Rough figures, taken from calculations and perturbed at random.

In the approximate PBE0 description of the zinc–vacancy complex ($\mathrm{Zn_{In}}$–$\mathrm{V_{In}}$) in bixbyite diindium trioxide (remark: Zn_In–v_In(-4) may not be converged), the metastable E(3−/4−) - E$_{VBM}$ is about 3.45 eV.
Based on approximate hybrid DFT (HSE06), the metastable E(+/0) - E$_{VBM}$ for the oxygen–vacancy complex ($\mathrm{O_{P}}$–$\mathrm{V_{P}}$) in zinc-blende gallium monophosphide (F$\bar{4}$3m) (remark: the host may rearrange around O_P–v_P(0); O_P–v_P can rearrange into a lower defect) is estimated at 0.54 eV.
We consider a magnesium atom occupying a hafnium lattice site ($\mathrm{Mg_{Hf}}$) in m-hafnium(IV) oxide, for which the approximate PBE0 metastable E(−/2−) - E$_{VBM}$ is 1.4 eV.
The approximate hybrid DFT (HSE06) metastable E(+/0) - E$_{VBM}$ for the oxygen–silicon complex ($\mathrm{O_{C}}$–$\mathrm{Si_{C}}$) in 4H-carborundum is 0.87 eV.
Applied to the carbon–chlorine complex ($\mathrm{C_{O}}$–$\mathrm{Cl_{O}}$) in monoclinic gallium sesquioxide, approximate hybrid DFT (HSE06) gives the metastable E(4+/3+) - E$_{VBM}$ as 1.79 eV.
In approximate DFT (r2SCAN), the metastable E(−/2−) - E$_{VBM}$ associated with the gallium–gallium complex ($\mathrm{Ga_{Zr}}$–$\mathrm{Ga_{Zr}}$) in m-zirconium(IV) oxide is about 0.88 eV.
In the case of the vacancy–hydrogen complex ($\mathrm{V_{O}}$–$\mathrm{H_{i}}$) in cubic yttrium sesquioxide (remark: the atom fills the vacancy), the metastable E(0/−) - E$_{VBM}$ from approximate hybrid DFT (HSE06) is 5.37 eV.
Note that the approximate hybrid DFT (HSE06) metastable E(−/2−) - E$_{VBM}$ for the lanthanum–fluorine complex ($\mathrm{La_{Zr}}$–$\mathrm{F_{i}}$) in baddeleyite (zirconium(IV) oxide) is about 1.6 eV.
In the case of the beryllium–oxygen complex ($\mathrm{Be_{Ga}}$–$\mathrm{O_{As}}$) in zinc-blende gallium monoarsenide (remark: the host may rearrange around Be_Ga–O_As(-2)), the metastable E(−/2−) - E$_{VBM}$ from approximate hybrid DFT (HSE06) is about 1.3 eV.
